A fitted model's guesses for real and hypothetical materials (not calculations).

ML-r2SCAN meta-GGA run on BaSc₃Ag₇Pd₄Pt in #146 finished: plasma frequency = 3.1 eV
ML-r2SCAN, from the Fermi surface run on Cu2Ir3 in I4/mmm finished: mean plasma frequency = 5.8 eV